Surrogate-model predictions for real and hypothetical materials:

ML-DFT (r2SCAN) predicts that Lu3Sc/HfO2 (remark: a learned potential made the glass; this method failed a lab check) has a WF_eff of 3.34 eV.

ML-DFT (r2SCAN) gives Zr3Cu/ZrO2 (remark: a learned potential made the glass; this method failed a lab check) a WF_eff of 3.73 eV.

ML-DFT (r2SCAN) gives largely disordered La3Pt/HfO2, interfacial oxygen 4.5 nm⁻² (remark: a learned potential made the glass; this method failed a lab check) a WF_eff of 3.32 eV.

ML-DFT (r2SCAN) predicts that crystalline IrW/Al2O3 (remark: a learned potential made the glass; this method failed a lab check) has a WF_eff of 4.83 eV.